Provenance: each value below was estimated by a machine-learned model emulating the named method, and none was calculated or measured. Some random noise has been added.

ML-predicted r2SCAN predicts the interfacial segregation energy (energy at the preferred interface site, taking the semiconductor interior as zero) for the Al_i defect at the junction of amorphous Hf0.6Mg0.4O1.6 and Si(001) (remark: an idealized interface; a learned potential made the glass) to be about -1.88 eV.
For the neutral-pair binding energy (positive when the pair is more stable than its separate neutral parts) for the nearest-neighbour pair of O on the N sublattice and S at an interstitial site in BN (P63/mmc), the ML-predicted HSE06 value is about 4.4 eV.
The ML-predicted r2SCAN functional places the interfacial segregation energy (energy at the preferred interface site, taking the semiconductor interior as zero) for an interstitial Cl atom in the interfacial region of Yb/Si(110) (remark: an idealized interface) at -6.4 eV.
The entry for zinc blende-type SiC(110) covered first with B at 1/4 monolayer coverage and then with Ni(001) (remark: not checked against measurements) records the ML-predicted r2SCAN relaxed work of separation (impurity left on the energetically preferred surface) as 3.3 J/m².
Within ML-predicted HSE06, the binding energy (drop in energy from two distant neutral defects to one neutral pair) for a complex of the B_i defect and H at an interstitial site at nearest-neighbour separation in β-Ga2O3 comes to about 0.24 eV.
With the ML-predicted HSE06 functional, the binding energy (drop in energy from two distant neutral defects to one neutral pair) for a complex of the Ti-on-Ga substitution and substitutional Sb on the O site at nearest-neighbour separation in Ga2O3 (C2/m) works out to 0.8 eV.
We report the ML-predicted HSE06 defect binding energy (pair and separate parts all uncharged, positive means bound) for a defect pair in TiO2 (I41/amd) with the P-on-Ti substitution next to a single Zr interstitial as about 1.2 eV.
In the ML-predicted r2SCAN description of CaGe2 on Si(111) with one Ag atom in an interstitial position at the interface (remark: an idealized interface), the minimum segregation energy (interface minus semiconductor interior, at the most favourable site) is about -1.01 eV.
For As at a site normally held by Si at the junction of Gd and SiGe(001) (remark: an idealized interface), the ML-predicted r2SCAN interface segregation energy (lowest-energy interface site minus semiconductor bulk site) is -3.5 eV.
Evaluating the binding energy (drop in energy from two distant neutral defects to one neutral pair) for a vacancy left by a missing Hf atom in the first coordination shell of Ru on the Si sublattice in HfSiO4 with ML-predicted HSE06 gives about 3.4 eV.
